compound; theory; remark; result
amorphous K59Mo41 oxide; ML-r2SCAN with HSE06's shift; "a learned potential made the glass; this method failed a lab check"; estimated Tauc gap 4.5 eV
film of cubic Ta(110) on orthorhombic CaZrO₃(010), lattice match 4; ML-r2SCAN+rVV10 with HSE06 band edges; this method failed a lab check; electron barrier 1.5 eV